Neural-network predictions for materials that may not exist (not first-principles results):

ML-HSE06 + spin-orbit coupling predicts that In0.25Ga0.75Sb/In0.5Ga0.5Sb (substrate: InAs(001)) (remark: this method failed a lab check) has a CBO (In0.5Ga0.5Sb relative to In0.25Ga0.75Sb) of 0.0 eV.

ML-HSE06 + spin-orbit coupling predicts that Si/Si0.75Ge0.25 (substrate: GaAs(001)) (remark: this method failed a lab check) has a CBO (Si0.75Ge0.25 relative to Si) of 0.2 eV.

ML-HSE06 + spin-orbit coupling predicts that Zn0.625Mg0.375S0.375Se0.625/GaAs (substrate: GaAs(110)) (remark: this method failed a lab check) has a CBO (GaAs relative to Zn0.625Mg0.375S0.375Se0.625) of -0.2 eV.

ML-HSE06 + spin-orbit coupling predicts that In0.1875Ga0.8125As/AlAs (substrate: Ge(110)) (remark: this method failed a lab check) has a CBO (AlAs relative to In0.1875Ga0.8125As) of 0.2 eV.

ML-HSE06 + spin-orbit coupling predicts that InAs/HgSe (substrate: InP(001)) (remark: this method failed a lab check) has a CBO (HgSe relative to InAs) of -0.5 eV.

ML-HSE06 + spin-orbit coupling gives Si0.71875Ge0.28125/Si0.15625Ge0.84375 (substrate: Si0.59Ge0.41(001)) (remark: this method failed a lab check) a CBO (Si0.15625Ge0.84375 relative to Si0.71875Ge0.28125) of 0.3 eV.

ML-HSE06 + spin-orbit coupling predicts that Al0.75Ga0.25P/Al0.9375Ga0.0625As0.0625P0.9375 (substrate: Ge(110)) (remark: this method failed a lab check) has a CBO (Al0.9375Ga0.0625As0.0625P0.9375 relative to Al0.75Ga0.25P) of -0.1 eV.

ML-HSE06 + spin-orbit coupling gives In0.25Al0.25Ga0.5As/Hg0.25Zn0.75S0.5Te0.5 (substrate: GaP0.1875Sb0.8125(110)) (remark: this method failed a lab check) a CBO (Hg0.25Zn0.75S0.5Te0.5 relative to In0.25Al0.25Ga0.5As) of 0.2 eV.

ML-HSE06 + spin-orbit coupling predicts that In0.75Al0.1875Ga0.0625As0.75Sb0.25/ZnSe0.125Te0.875 (substrate: GaAs(001)) (remark: this method failed a lab check) has a CBO (ZnSe0.125Te0.875 relative to In0.75Al0.1875Ga0.0625As0.75Sb0.25) of 0.8 eV.

ML-HSE06 + spin-orbit coupling gives GaAs0.3125P0.6875/GaP (substrate: Al0.6875Ga0.3125P(001)) (remark: this method failed a lab check) a CBO (GaP relative to GaAs0.3125P0.6875) of 0.0 eV.

ML-HSE06 + spin-orbit coupling predicts that Zn0.625Cd0.375Se0.4375Te0.5625/Al0.5625Ga0.4375As0.4375Sb0.5625 (substrate: ZnTe(110)) (remark: this method failed a lab check) has a CBO (Al0.5625Ga0.4375As0.4375Sb0.5625 relative to Zn0.625Cd0.375Se0.4375Te0.5625) of 0.2 eV.

ML-HSE06 + spin-orbit coupling gives Al0.4375Ga0.5625As0.5P0.5/Al0.6875Ga0.3125As (substrate: InP(110)) (remark: this method failed a lab check) a CBO (Al0.6875Ga0.3125As relative to Al0.4375Ga0.5625As0.5P0.5) of 0.2 eV.

ML-HSE06 + spin-orbit coupling predicts that In0.6875Ga0.3125As/Zn0.5Cd0.5Se0.6875Te0.3125 on GaAs(001) (remark: this method failed a lab check) has a CBO (Zn0.5Cd0.5Se0.6875Te0.3125 relative to In0.6875Ga0.3125As) of 0.4 eV.

ML-HSE06 + spin-orbit coupling gives In0.8125Al0.1875As/GaSb (substrate: InAs0.5625P0.4375(001)) (remark: this method failed a lab check) a CBO (GaSb relative to In0.8125Al0.1875As) of 0.8 eV.

ML-HSE06 + spin-orbit coupling gives GaSb/In0.25Al0.5625Ga0.1875As0.625Sb0.375 on InP(001) (remark: this method failed a lab check) a CBO (In0.25Al0.5625Ga0.1875As0.625Sb0.375 relative to GaSb) of -0.1 eV.

ML-HSE06 + spin-orbit coupling predicts that CdS0.3125Se0.6875/Al0.25Ga0.75As (substrate: GaAs(001)) (remark: this method failed a lab check) has a CBO (Al0.25Ga0.75As relative to CdS0.3125Se0.6875) of 0.8 eV.

ML-HSE06 + spin-orbit coupling predicts that In0.9375Ga0.0625As/In0.8125Ga0.1875As0.5Sb0.5 (substrate: InP(001)) (remark: this method failed a lab check) has a CBO (In0.8125Ga0.1875As0.5Sb0.5 relative to In0.9375Ga0.0625As) of 0.4 eV.

ML-HSE06 + spin-orbit coupling predicts that Zn0.6875Mg0.3125S/GaAs (substrate: GaAs(001)) (remark: this method failed a lab check) has a CBO (GaAs relative to Zn0.6875Mg0.3125S) of -0.2 eV.

ML-HSE06 + spin-orbit coupling gives In0.75Ga0.25As0.75P0.25/GaAs (substrate: InP(001)) (remark: this method failed a lab check) a CBO (GaAs relative to In0.75Ga0.25As0.75P0.25) of 0.2 eV.

ML-HSE06 + spin-orbit coupling predicts that GaSb/In0.5625Al0.4375As0.6875P0.3125 (substrate: GaSb(001)) (remark: this method failed a lab check) has a CBO (In0.5625Al0.4375As0.6875P0.3125 relative to GaSb) of -0.3 eV.

ML-HSE06 + spin-orbit coupling predicts that Zn0.75Mg0.25Se/In0.3125Ga0.6875As0.75Sb0.25 (substrate: GaSb(110)) (remark: this method failed a lab check) has a CBO (In0.3125Ga0.6875As0.75Sb0.25 relative to Zn0.75Mg0.25Se) of -0.5 eV.

ML-HSE06 + spin-orbit coupling predicts that AlAs0.875P0.125/GaP0.125Sb0.875 (substrate: AlAs0.55Sb0.45(001)) (remark: this method failed a lab check) has a CBO (GaP0.125Sb0.875 relative to AlAs0.875P0.125) of 0.3 eV.

ML-HSE06 + spin-orbit coupling gives Al0.5625Ga0.4375As0.3125Sb0.6875/In0.5Al0.3125Ga0.1875As on GaSb(001) (remark: this method failed a lab check) a CBO (In0.5Al0.3125Ga0.1875As relative to Al0.5625Ga0.4375As0.3125Sb0.6875) of -0.8 eV.

ML-HSE06 + spin-orbit coupling predicts that In0.5625Al0.1875Ga0.25As0.625P0.375/In0.5625Al0.1875Ga0.25As0.8125P0.1875 (substrate: InP(001)) (remark: this method failed a lab check) has a CBO (In0.5625Al0.1875Ga0.25As0.8125P0.1875 relative to In0.5625Al0.1875Ga0.25As0.625P0.375) of -0.1 eV.